Estimates from a network trained on simulations (not calculations)

crystal	space group	case	theory	remark	result
TiRu(110)/Cu(111) interface, lattice match 3	-	-	ML-r2SCAN+rVV10	this method failed a lab check	separation work 4.00 J/m²
1L HfSe2 contacted by Zn(0001)	-	-	ML-r2SCAN+rVV10 with HSE06 band edges	this method failed a lab check	electron Schottky barrier 0.22 eV
Sr2Pd2Ru	C2/c	Ru and Pd on each other's sites, charge: 0	ML-r2SCAN	-	antisite pair formation energy (nearby sites) 0.67 eV
non-crystalline Si–B–Hf–O (15.5 at.% Si, 11.3 at.% B, 8.5 at.% Hf and 64.8 at.% O)	-	-	ML-r2SCAN+rVV10	a learned potential made the glass	mass density 3.72 g/cm3
Cs2(BrO4)Br	P4/nmm	-	ML-r2SCAN	-	formation enthalpy -0.76 eV per atom
Sc4Cu6MnS10	P-1	(001) surface, from the bulk band edges	ML-HSE06	-	ionisation energy 5.78 eV
Ni21Sn2B6	Fm-3m	Sn and Ni on each other's sites, charge: 0	ML-r2SCAN	-	antisite pair formation energy (nearby sites) 1.85 eV
W2C(101) on a trigonal Si3N4(10-10) substrate	-	-	ML-r2SCAN+rVV10 with HSE06 band edges	this method failed a lab check	electron Schottky barrier 3.91 eV
SrZnTiO4	Pnma	-	ML-HSE06	-	predicted energy gap 5.07 eV
V2MoO8(010) deposited on Na2Se(111)	-	-	ML-r2SCAN+rVV10 with HSE06 band edges	-	valence band discontinuity ΔEv (positive if higher in V2MoO8) -1.65 eV
interface between Nb3Y and amorphous Al2O3	-	-	ML-r2SCAN	a learned potential made the glass; this method failed a lab check	effective work function (EWF) 3.47 eV
ScWN	P4/nmm	-	ML-r2SCAN	-	electrical resistivity at 300 K 18.6 μΩ cm